# ML estimates

[ML-HSE06] BaCaY2F10 [No. 9]: predicted band-gap energy = 9.47 eV
[ML-HSE06] Nd2ZrZn5CoGe6 [No. 164] (remark: 4f levels left out): predicted band-gap energy = 0.00 eV
[ML-HSE06] V6Si2O13 [No. 2]: predicted band-gap energy = 2.30 eV
[an ML model of an optimally tuned hybrid with spin-orbit coupling] MgCd2Si3Sb3P3 [P-1]: predicted band-gap energy = 1.31 eV
[ML-HSEsol] Hg27AsO26 [F-43m]: predicted band-gap energy = 0.00 eV
[ML-HSE06+D3] magnesium iodide [No. 164]: predicted band-gap energy = 4.35 eV
[ML-HSE06] (BrH4)2Co(PO3F)2·2H2O [C2/m]: predicted band-gap energy = 4.75 eV
[ML-HSE06] RbCeSe2 [No. 61]: predicted band-gap energy = 3.08 eV
[ML-G0W0 with spin-orbit coupling] Sr8La3Ge2BiSe10 [No. 4]: predicted band-gap energy = 1.16 eV
[ML-HSE06] strontium metaniobate [No. 55]: predicted band-gap energy = 4.17 eV
[ML-DD-r2SCANH with spin-orbit coupling] strontium orthosilicate [No. 11]: predicted band-gap energy = 7.93 eV
[ML-HSE06] cadmium thiogallate [No. 121]: predicted band-gap energy = 2.91 eV
[ML-HSE06] LuCu6In4GaO12 [No. 162]: predicted band-gap energy = 1.92 eV
[ML-G0W0 with spin-orbit coupling] Mg6Se5Te [No. 12]: predicted band-gap energy = 2.70 eV
[ML-HSE06] Hf2SiAs2 [No. 68]: predicted band-gap energy = 0.00 eV
[ML-HSE06] Cu15Ta3Ti2S20 [P-42m]: predicted band-gap energy = 2.47 eV
[ML-HSE06] KCu2PtBr8 [No. 2]: predicted band-gap energy = 0.65 eV
[ML-HSE06] P2H4Rb2Ta2O5 [No. 1]: predicted band-gap energy = 3.15 eV
[ML-HSE06] SrTi3(GaO3)4 [No. 5]: predicted band-gap energy = 2.37 eV
[ML-HSE06] CsTb3Cu2Te3Se3 [No. 82] (remark: 4f levels left out): predicted band-gap energy = 1.55 eV
[ML-HSE06] K2AgO(NO3) [No. 25]: predicted band-gap energy = 1.74 eV
[ML-HSE06] Mn4CuZnN2 [Amm2]: predicted band-gap energy = 0.00 eV
[ML-HSE06] Ra2CdPoO6 [No. 15]: predicted band-gap energy = 1.21 eV
[ML-HSE06] Sr3Sn2Si2 [No. 71]: predicted band-gap energy = 0.00 eV